Task: estimate the ML-r²SCAN+rVV10 with HSE06 band edges result for Bi(0001) on YVO4(110) (zircon structure).
Answer: ΦBn 0.35 eV

Q: What does an ML model of the study of adsorption in HSE06 (starting from r²SCAN's structures) give for the (151) facet of PbTiO4 (Cmmm, orthorhombic)?
A: The CO adsorption energy (HSE06) is -0.72 eV.

Q: What does ML-r²SCAN+rVV10 give for Zr26.2Al7Sr5.7La2O33.6N25.4 glass (remark: a learned potential made the glass)?
A: The ρ is 5.04 g/cm3.

Task: estimate the ML-r²SCAN+rVV10 with HSE06 band edges result for silicon carbide (100) (F-43m) with a magnesium(10-10) (P63/mmc) overlayer (remark: this method failed a lab check).
Answer: ΦBn 0.36 eV

Q: What does ML-r²SCAN with HSE06's shift give for Zr-Y-Mg-O glass (cation ratio Zr:Y:Mg = 45:43:12) (remark: a learned potential made the glass; this method failed a lab check)?
A: The predicted Tauc gap is 5.29 eV.

Q: What does ML-r²SCAN give for amorphous Ni82Co8B10 (remark: a learned potential made the glass)?
A: The formation energy per atom (E_form) is 0.07 eV atom⁻¹.

Task: estimate the ML-r²SCAN+rVV10 result for CaGe2P2 (P42mc, tetragonal).
Answer: ΔEf -0.51 eV atom⁻¹

Q: What does ML-r²SCAN give for InTaF3 (P21/c)?
A: The bulk elastic modulus is 24.9 GPa.

Task: estimate the ML-r²SCAN+rVV10 result for gallium-selenium-sulfur glass (35 at.% Ga, 33 at.% Se and 32 at.% S) (remark: a learned potential made the glass).
Answer: ρ 3.99 g/cm3

Q: What does ML-r²SCAN give for TiTa5Nb4 (C2/m, monoclinic)?
A: The G-modulus is 46.5 GPa.

Task: estimate the ML-r²SCAN result for AlMo on amorphous ZrO2 (remark: a learned potential made the glass; this method failed a lab check).
Answer: eWF 3.74 eV

Task: estimate the ML-r²SCAN+U result for K6Ag2MnW6O24·12H2O (R-3m, rhombohedral).
Answer: ΔEf -1.60 eV atom⁻¹

Task: estimate the ML-r²SCAN result for Pd3Au2Bi (P-3m1).
Answer: predicted band gap Eg 0.00 eV

Q: What does ML-r²SCAN give for Mn4Cu3Sn12Pd9Au16 (P-43m, cubic)?
A: The predicted band gap Eg is 0.00 eV.

Task: estimate the ML-r²SCAN+U result for AlZrO3 (P-1).
Answer: bulk elastic modulus 190 GPa

Task: estimate the ML-r²SCAN result for DyMn6InSiMo (F-43m).
Answer: bulk elastic modulus 83 GPa

Q: What does ML-GGA-PBEsol give for Si2Bi2PdRuO (P4mm, tetragonal)?
A: The G-modulus is 30.9 GPa.

Task: estimate the ML-r²SCAN with HSE06 band edges result for a Co dopant on an Al site in ordered Ga1.75Al0.25Se5 (Cm, monoclinic) (remark: further charges may be stable).
Answer: (0/-1) charge transition level above the VBM 0.66 eV

Task: estimate the ML-r²SCAN result for Hf3InN2 (P63/mmc, hexagonal).
Answer: G-modulus 118 GPa

Q: What does ML-HSE06+SOC give for the junction between In0.125Al0.4375Ga0.4375As and Ga0.8125In0.1875Sb (substrate: AlSb(001)) (remark: this method failed a lab check)?
A: The valence band step from In0.1875Ga0.8125Sb to In0.125Al0.4375Ga0.4375As is -0.49 eV.

Task: estimate the ML-r²SCAN+rVV10 result for strontium titanate (100) (Pm-3m) grown on sodium gadolinium sulfide (10-14) (R-3m) (remark: this method failed a lab check).
Answer: ideal work of separation (W_sep) 1.60 J/m^2

Q: What does ML-r²SCAN+rVV10 give for indium-antimony-tellurium-selenium glass (27 at.% In, 16 at.% Sb, 44 at.% Te and 13 at.% Se) (remark: a learned potential made the glass)?
A: The elastic modulus is 25.3 GPa.

Task: estimate the ML-r²SCAN result for the (211) facet of InO(VO4) (P4/n, tetragonal).
Answer: VBM depth below vacuum 7.60 eV

Task: estimate the ML-r²SCAN result for Ca4Ga7Co2Cu5 (C2/m).
Answer: free-carrier plasma frequency 2.84 eV